Machine-learning estimates, not calculations

When Cmcm NiB(010) on Fm-3m MnO(100) is calculated with ML-predicted r2SCAN+rVV10 (remark: this method failed a lab check: work of separation), the ideal work of separation is 1.29 J m-2.
When L12 ThRh$_3$ (111) covered by antiperovskite Ti$_3$InN (111) is calculated with ML-predicted r2SCAN+rVV10, the ideal work of separation is 4.49 J m-2.
When tetragonal Pd$_4$S (001) covered by MAX-phase V$_2$GaC (0001) is calculated with ML-predicted r2SCAN+rVV10, the ideal work of separation is 4.95 J m-2.
We ran ML-predicted r2SCAN+rVV10 on orthorhombic LaGaO$_3$ (100) covered by half-Heusler LiZnP (110) and found that its ideal work of separation is 1.55 J m-2.
We ran ML-predicted r2SCAN+rVV10 on L12 Ni$_3$Si (111) covered by tetragonal Nb$_5$Si$_3$ (110) and found that its ideal work of separation is 4.01 J m-2.
We ran ML-predicted r2SCAN+rVV10 on Fm-3m Cu(100) on P63/mmc AlTi4N3(0001) and found that its ideal work of separation is 4.56 J m-2.
We ran ML-predicted r2SCAN+rVV10 on hexagonal GaN (10-10) covered by hexagonal LaZn$_5$ (0001) (remark: this method failed a lab check: work of separation) and found that its ideal work of separation is 2 J m-2.
We ran ML-predicted r2SCAN+rVV10 on rhombohedral Bi$_2$Te$_2$Se (0001) covered by orthorhombic Y$_3$Ge$_5$ (010) (remark: this method failed a lab check: work of separation) and found that its ideal work of separation is 0.6 J m-2.
We ran ML-predicted r2SCAN+rVV10 on hexagonal TaB$_2$ (10-11) covered by tetragonal Co$_2$B (211) and found that its ideal work of separation is 3.97 J m-2.
When perovskite NdScO$_3$ (001) covered by hexagonal Sc$_5$Ge$_3$ (10-10) is calculated with ML-predicted r2SCAN+rVV10 (remark: this method failed a lab check: work of separation), the ideal work of separation is 2.31 J m-2.
We ran ML-predicted r2SCAN+rVV10 on Pnma GeS(100) on R-3m Bi2GeTe4(0001) and found that its ideal work of separation is 0.3 J m-2.
We ran ML-predicted r2SCAN+rVV10 on trigonal BaZnO$_2$ (10-10) covered by hexagonal InN (10-10) and found that its ideal work of separation is 1.7 J m-2.
When rhombohedral KYS$_2$ (0001) covered by hcp Lu (0001) is calculated with ML-predicted r2SCAN+rVV10 (remark: this method failed a lab check: work of separation), the ideal work of separation is 0.23 J m-2.
When half-Heusler LiZnN (110) covered by trigonal Ge$_2$As$_2$Te$_5$ (0001) is calculated with ML-predicted r2SCAN+rVV10, the ideal work of separation is 0.5 J m-2.
When rhombohedral KErS$_2$ (10-14) covered by fcc Au (100) is calculated with ML-predicted r2SCAN+rVV10 (remark: this method failed a lab check: work of separation), the ideal work of separation is 0.99 J m-2.
When zinc-blende AlSb (110) covered by trigonal Ti$_2$O (01-11) is calculated with ML-predicted r2SCAN+rVV10 (remark: this method failed a lab check: work of separation), the ideal work of separation is 1.6 J m-2.